{"formula": "Al2ScPt9", "sg": "C2", "xc": "ML-DFT (r2SCAN)", "formation energy with SOC [eV atom⁻¹]": -0.81}
{"formula": "YLi₂SiO₆", "sg": "R3̄", "xc": "ML-DFT (r2SCAN)", "formation energy with SOC [eV atom⁻¹]": -2.55}
{"formula": "WTi2SiC", "sg": "P4/mmm", "xc": "ML-DFT (r2SCAN)", "formation energy with SOC [eV atom⁻¹]": -0.50}
{"formula": "In₂Cu₆Ca", "sg": "P4/mmm", "xc": "ML-DFT (r2SCAN)", "formation energy with SOC [eV atom⁻¹]": -0.09}
{"formula": "USn4S7", "sg": "Cm", "xc": "ML-r2SCAN+rVV10", "formation energy with SOC [eV atom⁻¹]": -0.76}
{"formula": "La2Ni3Cu2", "sg": "Cmcm", "xc": "ML-DFT (r2SCAN)", "formation energy with SOC [eV atom⁻¹]": -0.21}
{"formula": "Hf6Ir5Mg", "sg": "P2/m", "xc": "ML-DFT (r2SCAN)", "formation energy with SOC [eV atom⁻¹]": -0.87}
{"formula": "K₂TeO₂", "sg": "Cmc2₁", "xc": "ML-r2SCAN+rVV10", "formation energy with SOC [eV atom⁻¹]": -1.48}
{"formula": "PdRh₂Ni", "sg": "Ama2", "xc": "ML-DFT (r2SCAN)", "formation energy with SOC [eV atom⁻¹]": 0.07}
{"formula": "Cr₂NiO₇", "sg": "Cmcm", "xc": "ML-DFT (r2SCAN)", "formation energy with SOC [eV atom⁻¹]": -1.56}
{"formula": "Ca2FeIr3P4", "sg": "Fmmm", "xc": "ML-DFT (r2SCAN)", "formation energy with SOC [eV atom⁻¹]": -0.85}
{"formula": "skutterudite RuSb₃", "xc": "ML-DFT (r2SCAN)", "formation energy with SOC [eV atom⁻¹]": -0.15}
{"formula": "AgLaTeS", "sg": "P2₁/c", "xc": "ML-DFT (r2SCAN)", "formation energy with SOC [eV atom⁻¹]": -1.47}
{"formula": "Sc₃PTe₃", "sg": "I4₁32", "xc": "ML-r2SCAN+rVV10", "formation energy with SOC [eV atom⁻¹]": -1.46}
{"formula": "TiNa₂Rb₂Te₄", "sg": "C222", "xc": "ML-r2SCAN+rVV10", "formation energy with SOC [eV atom⁻¹]": -1.09}
{"formula": "SnBaK₂Te₄", "sg": "I4̄2m", "xc": "ML-r2SCAN+rVV10", "formation energy with SOC [eV atom⁻¹]": -1.15}
{"formula": "HgCsCl₃", "sg": "P3₁21", "xc": "ML-r2SCAN+rVV10", "formation energy with SOC [eV atom⁻¹]": -1.49}
{"formula": "Co₁₆ZnMg₆La₆Ca", "sg": "P2₁/m", "xc": "ML-DFT (r2SCAN)", "formation energy with SOC [eV atom⁻¹]": -0.02}
{"formula": "BiAu₂Sc₂", "sg": "P4/mbm", "xc": "ML-r2SCAN+rVV10", "formation energy with SOC [eV atom⁻¹]": -0.72}
{"formula": "Ni₃SrSb₂", "sg": "C2/m", "xc": "ML-DFT (r2SCAN)", "formation energy with SOC [eV atom⁻¹]": -0.42}
{"formula": "Au₄Co₃FeNb₆Mg₁₆", "sg": "I4/mmm", "xc": "ML-DFT (r2SCAN)", "formation energy with SOC [eV atom⁻¹]": -0.11}
{"formula": "Sr₁₂Ba₈Se₅S₁₅", "sg": "P4₂/mmc", "xc": "ML-DFT (r2SCAN)", "formation energy with SOC [eV atom⁻¹]": -2.39}
{"formula": "BiIr2", "sg": "Fd-3m", "xc": "ML-DFT (r2SCAN)", "formation energy with SOC [eV atom⁻¹]": 0.16}
{"formula": "TiTa₅Hf₅As₆N₄", "sg": "I4/mmm", "xc": "ML-DFT (r2SCAN)", "formation energy with SOC [eV atom⁻¹]": -1.10}